crystal, space group, theory, fraction of incident sunlight absorbed by an opaque specimen [%]
YMnGa3, I-4m2, ML-r2SCAN, 45.0
ScRhCuPt, F-43m, ML-r2SCAN, 41.3
SrCoNb, Imma, ML-r2SCAN, 42.9
Nd4GeTeS2, P2/m, ML-r2SCAN+rVV10, 60.6
Zr2MgRu, P4/mmm, ML-r2SCAN, 42.4
Mg5Sn4Sb, P4/mmm, ML-r2SCAN, 18.8
MgGa4Al, P6/mmm, ML-r2SCAN, 9.2
YAuTi6, C2/m, ML-r2SCAN, 40.5
Ba3Ag3Au, C2/m, ML-r2SCAN, 43.5
BaCaGa3, Cmcm, ML-r2SCAN, 51.2
K2Mg5In3, P-3m1, ML-r2SCAN, 37.8
Ba5Pt2AlO11, Pnma, ML-r2SCAN, 85.0
Ta14Cu3PbC4, I4, ML-r2SCAN, 44.1
Pd2MgGa, Fmmm, ML-r2SCAN, 27.0
Y3Sc8Ge3S6N2, Pmmn, ML-r2SCAN, 59.6
Sr2Au3In, R-3m, ML-r2SCAN, 31.0